# Properties predicted by machine learning for possibly hypothetical materials (not simulated directly)

PbMgS$_{2}$ (space group No. 166)
functional: ML-r2SCAN+rVV10
hole effective mass in the ab plane: 0.6 m_e

GaSnS3 (space group P-31m)
functional: ML-r2SCAN+rVV10
hole effective mass in the ab plane: 2.0 m_e

HoBiCu2O2Te2 (space group P4mm)
functional: ML-DFT (r2SCAN)
hole effective mass in the ab plane: 0.4 m_e

KLi$_{2}$InBr$_{6}$ (space group No. 148)
functional: ML-r2SCAN+rVV10
hole effective mass in the ab plane: 4 m_e

K$_{4}$InBr$_{4}$Ca (space group No. 87)
functional: ML-r2SCAN+rVV10
hole effective mass in the ab plane: 6 m_e

NaLuO2 (space group R-3m)
functional: ML-DFT (r2SCAN)
hole effective mass in the ab plane: 1.6 m_e

CoAlS$_{3}$ (space group No. 169)
functional: ML-DFT (r2SCAN)
hole effective mass in the ab plane: 4 m_e

tetragonal Cs₂H₈SrZr (space group I4̄, #82)
functional: ML-DFT (r2SCAN)
hole effective mass in the ab plane: 5 m_e

Na$_{3}$Ag$_{2}$ScCl$_{8}$ (space group No. 164)
functional: ML-r2SCAN+rVV10
hole effective mass in the ab plane: 6 m_e

RbMg$_{4}$SbAs$_{2}$ (space group No. 123)
functional: ML-r2SCAN+rVV10
hole effective mass in the ab plane: 1.0 m_e

Rb$_{2}$Sn$_{2}$Ge$_{2}$O$_{7}$ (space group No. 164)
functional: ML-DFT (r2SCAN)
hole effective mass in the ab plane: 2.3 m_e

CsKCa$_{2}$Cl$_{6}$ (space group No. 146)
functional: ML-r2SCAN+rVV10
hole effective mass in the ab plane: 8 m_e